Estimated by a model fitted to DFT

Formula; Space group; Case; Method; Result
c-BN; -; Mg_B-Y_B complex; ML-estimated HSE06; binding energy of the 0 complex 1.04 eV
hexagonal GaN; -; one Hf atom in place of a host Ga atom next to a single Hf atom replacing Ga; surrogate HSE06; binding energy (positive if they attract) (Hf_Ga(+1) + Hf_Ga(+1) → Hf_Ga–Hf_Ga(+2)) -0.37 eV
beta-Ga2O3; C2/m; Fe atom occupying a Ga site next to interstitial Na; estimated HSE06; complex binding energy with E_F at the conduction band's bottom 0.67 eV
quartz-type GeO2; -; O vacancy next to one Ni atom in an interstitial position; estimated HSE06; binding energy (positive if they attract) (v_O(0) + Ni_i(+1) → v_O–Ni_i(+1)) 0.8 eV